Compound & Theory & Remark & Work of separation W_sep without relaxation [J/m²] \\
\hline
Ir3Lu on top of Al2O3, with 7 O/nm² at the interface & ML-r²SCAN & a learned potential made the glass & 3.02 \\
W3Sb on top of SiO2 & ML-r²SCAN & a learned potential made the glass & 0.15 \\
largely disordered PbTa on amorphous ZrO2 & ML-r²SCAN & a learned potential made the glass & 1.12 \\
largely disordered CaPt on top of HfO2 & ML-r²SCAN & a learned potential made the glass & 3.34 \\